These calculated values have been blurred a little, so none is exact.

Approximate HSE06 hybrid DFT predicts the energy barrier for three-dimensional migration for vacancy-assisted diffusion of substitutional Ga on Al sites in AlAs (F4̄3m, zinc-blende, triply negative) to be about 2.09 eV.
What does approximate HSE06 hybrid DFT give for the [0 0 1] migration barrier of interstitial Ta (Taᵢ) diffusion in GeO₂ (P3₁21, α-quartz, doubly positive, unpaired electrons: 1) (remark: In r2SCAN a form with the displaced host atom further from the guest, or the host further rearranged, lies up to 0.3 eV below the lowest compact form)? about 0.42 eV.
Within approximate r2SCAN meta-GGA, the [0 1 0] migration barrier for vacancy-assisted diffusion of substitutional Cl on O sites in Al₂O₃ (C2/m, θ-phase, triply positive) comes to 2.14 eV.
Entry for vacancy-assisted diffusion of substitutional Se on C sites in C (Fd3̄m, diamond-cubic, net charge 0) (remark: r2SCAN's barrier changed by +0.40 eV from the smaller supercell to the larger, so it may not be converged in the cell's size; The program warned of excitonic_instability at the lowest form or on the highest hop, so an electronic state may not be the lowest; At the highest saddle the closed shell isn't the lowest electronic state): approximate HSE06 hybrid DFT energy barrier for three-dimensional migration = 8.58 eV.
Method: approximate HSE06 hybrid DFT; property: migration barrier in the (0 0 1) plane; structure: Fe migration by the vacancy mechanism in AlN (P63mc, wurtzite, on Al's site, paired with a vacancy of Al, charge -3, unpaired electrons: 5); value: about 2.2 eV.
Density functional theory with approximate r2SCAN meta-GGA puts the energy barrier for three-dimensional migration for vacancy-assisted diffusion of substitutional O on C sites in SiC (F4̄3m, 3C, doubly positive) at 4.69 eV.
The short answer is that the approximate r2SCAN meta-GGA energy barrier for three-dimensional migration for interstitial Pd (Pdᵢ) diffusion in Sc₂O₃ (Ia3̄, bixbyite, doubly positive, unpaired electrons: 2) (remark: If the spin changes on the way, to 0 unpaired electrons, the barrier in r2SCAN could be as low as 1.37 eV; If the spin changes on the way, to 0 unpaired electrons, the barrier in HSE06 could be as low as 1.28 eV) is about 2.32 eV.
Based on approximate r2SCAN meta-GGA, the energy barrier for three-dimensional migration for vacancy-assisted diffusion of substitutional Te on Si sites in SiC (F4̄3m, 3C, singly positive, unpaired electrons: 1) is estimated at about 5.66 eV.
The approximate HSE06 hybrid DFT functional places the [0 1 0] migration barrier for interstitial Cr (Crᵢ) diffusion in YF₃ (Pnma, orthorhombic, net charge 0, unpaired electrons: 4) at 0.30 eV.
We consider interstitial Ti (Tiᵢ) diffusion in WS₂ (P6₃/mmc, bulk 2H, singly positive, unpaired electrons: 3), for which the approximate HSE06 hybrid DFT migration barrier in the (0 0 1) plane is about 0.95 eV.
The energy barrier for three-dimensional migration obtained with approximate r2SCAN meta-GGA for interstitial Pd (Pdᵢ) diffusion in AlLaO₃ (R3̄c, rhombohedral, doubly positive) is 3.2 eV.
Estimated energy barrier for three-dimensional migration for interstitial Al (Alᵢ) diffusion in BN (F4̄3m, zinc-blende, triply positive) (approximate r2SCAN meta-GGA): 2.99 eV.
As for interstitial vanadium diffusion in MgO (Fm3̄m, rock-salt, doubly positive, unpaired electrons: 3) (remark: In r2SCAN a form with the displaced host atom further from the guest, or the host further rearranged, lies up to 0.2 eV below the lowest compact form), the energy barrier for three-dimensional migration with approximate HSE06 hybrid DFT comes out at about 1.2 eV.
In this work, the energy barrier for three-dimensional migration for interstitial F (Fᵢ) diffusion in W (Im3̄m, bcc) at the approximate r2SCAN meta-GGA level is about 0.63 eV.
For interstitial Ar (Arᵢ) diffusion in ZnTe (F4̄3m, zinc-blende, net charge 0), the energy barrier for three-dimensional migration expected from approximate HSE06 hybrid DFT is 0.98 eV.
For interstitial Ni (Niᵢ) diffusion in Ge (Fd3̄m, diamond-cubic, net charge 0), we find the approximate r2SCAN meta-GGA energy barrier for three-dimensional migration to be 0.44 eV.
